A fitted model's guesses for materials that may not exist:

- cubic KMnF₃(111) on a trigonal SnS₂(0001) substrate: ML-r2SCAN+rVV10 with HSE06 band edges valence band offset ΔEv (positive if lower in the substrate) 0.40 eV
- rhombohedral SnSb₂Te₄(0001) on an orthorhombic GeF₂(100) substrate: ML-r2SCAN+rVV10 with HSE06 band edges valence band offset ΔEv (positive if lower in the substrate) 2.30 eV